# Surrogate-model predictions for known or invented materials (not first-principles results)

crystal	symmetry	method	shear modulus [GPa]
Cr9In20Zr3	P6/mmm	ML-r2SCAN	38.8
Ce3P2Te	P-3m1	ML-r2SCAN	41.9
SrSn3Si4	R-3m	ML-r2SCAN	38.6
Na2PbS4U	P4/mmm	ML-r2SCAN	27.1
PbPoRh3STl	I4_1md	ML-r2SCAN+rVV10	36.6
MoNb2Os	Fm-3m	ML-PBEsol	123
Br6IInTc3	P-3	ML-r2SCAN+rVV10	8.7
Na2AgGe2	I41/amd	ML-r2SCAN+rVV10	24.2
Si2Tc6Y	P-3m1	ML-r2SCAN+rVV10	77
Ge3Te27VZr32	P-3m1	ML-r2SCAN	52
Co2LaRu	R-3m	ML-r2SCAN	31.3
Ca2Cu4Sr3	I-4m2	ML-r2SCAN	13.3